Machine-learning estimates, not calculations

| Compound | Method | Remark | Interface separation energy [J/m²] |
|---|---|---|---|
| orthorhombic Ru2Si(100) deposited on cubic YIr2(110) | surrogate r2SCAN+rVV10 | - | 4.89 |
| 4H SiC(0001)B on P63/mmc LiO(0001) | surrogate r2SCAN+rVV10 | - | 4.03 |
| trigonal SrMg2Sb2(0001) deposited on cubic InP(111)B | surrogate r2SCAN+rVV10 | - | 1.18 |
| tetragonal WB(001) deposited on Chevrel-phase Mo3Te4(10-11) | surrogate r2SCAN+rVV10 | - | 1.33 |
| tetragonal MnIr(101) deposited on rhombohedral KLaTe2(0001) | surrogate r2SCAN+rVV10 | this method failed a lab check: work of separation | 0.44 |
| rhombohedral Pt3Te4(0001) deposited on tetragonal Sr4P2O(110) | surrogate r2SCAN+rVV10 | this method failed a lab check: work of separation | 0.6 |
| D022 NbGa3(101) deposited on trigonal Te(10-10) | surrogate r2SCAN+rVV10 | this method failed a lab check: work of separation | 1.59 |
| Fm-3m ScS(100) on P-3m1 CaCd2As2(0001) | surrogate r2SCAN+rVV10 | this method failed a lab check: work of separation | 0.77 |